At the ML-HSE06 + spin-orbit coupling level, HgMgSe (Hg content 6.25%)/Al₀.₅Ga₀.₅As₀.₇₅Sb₀.₂₅ on a (001) In₀.₃₇₅Ga₀.₆₂₅As substrate (remark: this method failed a lab check) shows an electron barrier from the first layer into the second of 0.2 eV.
At the ML-HSE06 + spin-orbit coupling level, ZnMgS (Zn content 25%)/In₀.₃₁₂₅Al₀.₆₈₇₅As₀.₃₁₂₅P₀.₆₈₇₅ on a (001) GaAs substrate (remark: this method failed a lab check) shows an electron barrier from the first layer into the second of -0.2 eV.
At the ML-HSE06 + spin-orbit coupling level, AlGaAs (Al content 25%)/Cd₀.₈₇₅Mg₀.₁₂₅S₀.₆₈₇₅Se₀.₃₁₂₅ on a (110) ZnTe substrate (remark: this method failed a lab check) shows an electron barrier from the first layer into the second of 0.0 eV.
According to ML-HSE06 + spin-orbit coupling, InGaP (In content 25%)/AlGaSb (Al content 6.25%) on a (001) InP substrate (remark: this method failed a lab check) has an electron barrier from the first layer into the second of 0.4 eV.
According to ML-HSE06 + spin-orbit coupling, CdSe0.5Te0.5/Hg0.375Cd0.625S0.3125Te0.6875 on CdTe(001) (remark: this method failed a lab check) has an electron barrier from the first layer into the second of -0.4 eV.
According to ML-HSE06 + spin-orbit coupling, In0.5Ga0.5As/ZnSe0.8125Te0.1875 on Si0.375Ge0.625(001) (remark: this method failed a lab check) has an electron barrier from the first layer into the second of 0.5 eV.
At the ML-HSE06 + spin-orbit coupling level, Al₀.₀₆₂₅Ga₀.₉₃₇₅As₀.₀₆₂₅Sb₀.₉₃₇₅/InAlSb (In content 18.75%) on a (001) AlSb substrate (remark: this method failed a lab check) shows an electron barrier from the first layer into the second of 0.6 eV.
According to ML-HSE06 + spin-orbit coupling, In₀.₆₂₅Ga₀.₃₇₅As₀.₁₈₇₅P₀.₈₁₂₅/SiGe (Ge content 65.625%) on a (001) AlAs substrate (remark: this method failed a lab check) has an electron barrier from the first layer into the second of 0.0 eV.
According to ML-HSE06 + spin-orbit coupling, AlPSb (Sb content 62.5%)/InAsSb (Sb content 18.75%) on a (001) In₀.₈₇₅Al₀.₁₂₅As substrate (remark: this method failed a lab check) has an electron barrier from the first layer into the second of -0.9 eV.
At the ML-HSE06 + spin-orbit coupling level, Al₀.₁₂₅Ga₀.₈₇₅As₀.₅₆₂₅P₀.₄₃₇₅/InGaAs (In content 6.25%) on a (110) Ge substrate (remark: this method failed a lab check) shows an electron barrier from the first layer into the second of -0.3 eV.
According to ML-HSE06 + spin-orbit coupling, AlPSb (Sb content 75%)/GaAsSb (Sb content 50%) on a (001) GaP₀.₃₁₂₅Sb₀.₆₈₇₅ substrate (remark: this method failed a lab check) has an electron barrier from the first layer into the second of -0.3 eV.
At the ML-HSE06 + spin-orbit coupling level, Al₀.₈₁₂₅Ga₀.₁₈₇₅As₀.₂₅Sb₀.₇₅/AlSb on a (001) Al₀.₁₈₇₅Ga₀.₈₁₂₅Sb substrate (remark: this method failed a lab check) shows an electron barrier from the first layer into the second of 0.2 eV.
At the ML-HSE06 + spin-orbit coupling level, In0.875Al0.125As/In0.375Al0.625As0.4375Sb0.5625 on GaSb(001) (remark: this method failed a lab check) shows an electron barrier from the first layer into the second of 0.9 eV.
At the ML-HSE06 + spin-orbit coupling level, GaAsSb (Sb content 50%)/InAlAs (In content 12.5%) on a (001) AlAs₀.₅Sb₀.₅ substrate (remark: this method failed a lab check) shows an electron barrier from the first layer into the second of 0.2 eV.
At the ML-HSE06 + spin-orbit coupling level, SiGe (Ge content 3.125%)/SiGe (Ge content 28.125%) on a (110) Ge substrate (remark: this method failed a lab check) shows an electron barrier from the first layer into the second of 0.2 eV.
According to ML-HSE06 + spin-orbit coupling, In0.25Ga0.75As/In0.25Al0.75P on GaAs(110) (remark: this method failed a lab check) has an electron barrier from the first layer into the second of 0.2 eV.
At the ML-HSE06 + spin-orbit coupling level, InAlAs (In content 50%)/InGaAs (In content 31.25%) on a (110) GaAs substrate (remark: this method failed a lab check) shows an electron barrier from the first layer into the second of -0.3 eV.
According to ML-HSE06 + spin-orbit coupling, In₀.₆₂₅Al₀.₂₅Ga₀.₁₂₅As₀.₄₃₇₅Sb₀.₅₆₂₅/AlAsSb (Sb content 50%) on a (001) In₀.₇₅Ga₀.₂₅As₀.₉₃₇₅Sb₀.₀₆₂₅ substrate (remark: this method failed a lab check) has an electron barrier from the first layer into the second of 0.4 eV.
According to ML-HSE06 + spin-orbit coupling, InAs₀.₉₃₇₅N₀.₀₆₂₅/AlGaSb (Al content 75%) on a (001) InP substrate (remark: this method failed a lab check) has an electron barrier from the first layer into the second of 1.1 eV.
According to ML-HSE06 + spin-orbit coupling, Al₀.₈₇₅Ga₀.₁₂₅As₀.₀₆₂₅Sb₀.₉₃₇₅/Zn₀.₉₃₇₅Mg₀.₀₆₂₅S₀.₁₂₅Se₀.₈₇₅ on a (001) GaAs substrate (remark: this method failed a lab check) has an electron barrier from the first layer into the second of 0.0 eV.
At the ML-HSE06 + spin-orbit coupling level, ZnCdSe (Zn content 37.5%)/InAlAs (In content 50%) on a (001) InP substrate (remark: this method failed a lab check) shows an electron barrier from the first layer into the second of 0.4 eV.
According to ML-HSE06 + spin-orbit coupling, In₀.₆₂₅Al₀.₀₆₂₅Ga₀.₃₁₂₅As₀.₈₁₂₅Sb₀.₁₈₇₅/GaAsSb (Sb content 81.25%) on a (001) InP substrate (remark: this method failed a lab check) has an electron barrier from the first layer into the second of 0.7 eV.
According to ML-HSE06 + spin-orbit coupling, InAs0.6875P0.25Sb0.0625/InAs on GaSb(001) (remark: this method failed a lab check) has an electron barrier from the first layer into the second of -0.1 eV.
At the ML-HSE06 + spin-orbit coupling level, GaAsSb (Sb content 43.75%)/InAs on a (001) GaAs substrate (remark: this method failed a lab check) shows an electron barrier from the first layer into the second of -0.7 eV.